formula, symmetry, method, "resistivity × MFP, worst axis [×10⁻¹⁶ Ω m²]"
orthorhombic V8Fe2Co3, Cmmm, ML-r²SCAN, 18.4
tetragonal ScFeLa2S, P4/mmm, ML-r²SCAN, 25.2